# Values estimated by a neural network for possibly hypothetical materials (not calculations)

[ML-r2SCAN+rVV10] HgMgTe2 [R3m], neutral Hg vacancy, Hg-rich: defect formation energy = 1.77 eV
[ML-DFT (r2SCAN)] BaIrTeO6 [P-1], neutral O vacancy defect (VO), O-rich: defect formation energy = 2.50 eV
[ML-DFT (r2SCAN)] ZrNb4 [C2/m], neutral Nb vacancy, Nb-rich: defect formation energy = 2.34 eV
[ML-DFT (r2SCAN)] La2PtO4 [Cmce], neutral O vacancy, O-rich: defect formation energy = 3.20 eV
[ML-r2SCAN+rVV10] Bi2Au10Te7 [Imm2], neutral Te vacancy defect (VTe), Te-rich: defect formation energy = 1.28 eV
[ML-hybrid DFT (HSE06)] HgSrTa2O7 [Imma], neutral O vacancy defect (VO), O-rich: defect formation energy = 2.16 eV
[ML-DFT (r2SCAN)] TaGe9 [Cmcm], neutral Ta vacancy defect (VTa), Ta-rich: defect formation energy = 1.99 eV
[ML-DFT (r2SCAN)] Zr7RuMo8O32 [I-42m], neutral O vacancy defect (VO), O-rich: defect formation energy = 4.50 eV
[ML-DFT (r2SCAN)] MgZn5 [P6/mmm], neutral Zn vacancy defect (VZn), Zn-rich: defect formation energy = 0.21 eV
[ML-DFT (r2SCAN)] ScTl [I4_1/amd], neutral Sc vacancy defect (VSc), Sc-rich: defect formation energy = 1.27 eV
[ML-DFT (r2SCAN)] Ca3Al9Hf36C [R3m], neutral Ca vacancy defect (VCa), Ca-rich: defect formation energy = 1.94 eV
[ML-DFT (r2SCAN)] LuTlNb2 [Pnma], neutral Tl vacancy defect (VTl), Tl-rich: defect formation energy = 2.37 eV
[ML-DFT (r2SCAN)] CBi2 [Pc], neutral Bi vacancy defect (VBi), Bi-rich: defect formation energy = 1.04 eV
[ML-DFT (r2SCAN)] Sm2O2S [P-3m1], neutral S vacancy defect (VS), S-rich: defect formation energy = 5.35 eV
[ML-DFT (r2SCAN)] MgMnN2 [I-42d], neutral N vacancy defect (VN), N-rich: defect formation energy = 1.39 eV
[ML-DFT (r2SCAN)] LaTi2Ga4 [I4/mmm], neutral Ti vacancy defect (VTi), Ti-rich: defect formation energy = 1.87 eV